# Output of a DFT surrogate for possibly hypothetical materials

With ML-r2SCAN+rVV10, we obtain for As2Sn3S6 (space group R-3m) an estimated gap slope with log volume of 2.83 eV. With ML-r²SCAN, we obtain for AgNbO3 (space group P4/mbm) an estimated gap slope with log volume of 1.44 eV. With ML-r²SCAN, we obtain for Ba3CuSnO6 (space group R-3c) an estimated gap slope with log volume of 0.12 eV. With ML-r2SCAN+rVV10, we obtain for vanadium oxytrifluoride (space group No. 2) an estimated gap slope with log volume of 0.63 eV. Calculations on Ba₂F₆Fe (space group No. 225) with ML-r²SCAN yield an estimated gap slope with log volume of 0.28 eV. With ML-r²SCAN, we obtain for As₃Hf₂LiO₁₂ (space group No. 167) an estimated gap slope with log volume of -1.81 eV. With ML-r2SCAN+rVV10, we obtain for BrF₂GeTl (space group No. 11) an estimated gap slope with log volume of 1.97 eV. With ML-r²SCAN, we obtain for H₃N₂O₂RbSZn₄ (space group No. 12) an estimated gap slope with log volume of -2.29 eV. With ML-r2SCAN+U, we obtain for AgGd₂MoO₆ (space group No. 14) an estimated gap slope with log volume of 1.04 eV. Calculations on AlB₆Ba₆O₁₈Sc (space group No. 148) with ML-r²SCAN yield an estimated gap slope with log volume of -3.09 eV. With ML-r²SCAN, we obtain for LaAs3O9 (space group Cc) an estimated gap slope with log volume of -0.59 eV. Calculations on ClF₃Tc (space group No. 4) with ML-r2SCAN+rVV10 yield an estimated gap slope with log volume of 0.42 eV. Calculations on Bi₄Cu₃Ir₂S₁₅ScY₂ (space group No. 2) with ML-r2SCAN+rVV10 yield an estimated gap slope with log volume of 0.34 eV. Calculations on Ba₃F₁₆NiPd₄ (space group No. 160) with ML-r2SCAN+rVV10 yield an estimated gap slope with log volume of 0.38 eV. With ML-r²SCAN, we obtain for F₉Ga₂In (space group No. 150) an estimated gap slope with log volume of -1.70 eV. With ML-r2SCAN+rVV10, we obtain for LiNa₃O₂ (space group No. 72) an estimated gap slope with log volume of -4.90 eV. Calculations on Ca₂O₆PV (space group No. 146) with ML-r2SCAN+U yield an estimated gap slope with log volume of 0.05 eV. Calculations on GdGeKO₄ (space group No. 3) with ML-r²SCAN yield an estimated gap slope with log volume of -4.17 eV. With ML-r2SCAN+rVV10, we obtain for BaFS₂Y (space group No. 123) an estimated gap slope with log volume of 0.90 eV. With ML-r2SCAN+rVV10, we obtain for Ag₄Ba₂Ge₂Hg₂Se₁₃Te (space group No. 2) an estimated gap slope with log volume of 2.07 eV. With ML-r²SCAN, we obtain for CsGaP₄Si₃ (space group No. 11) an estimated gap slope with log volume of 1.42 eV. Calculations on MgAu2O4 (space group I41/a) with ML-r²SCAN yield an estimated gap slope with log volume of -1.36 eV. With ML-r²SCAN, we obtain for La7InAl7AsO24 (space group P1) an estimated gap slope with log volume of 0.06 eV. Calculations on CsF₅H₄ (space group No. 88) with ML-r²SCAN yield an estimated gap slope with log volume of -2.80 eV.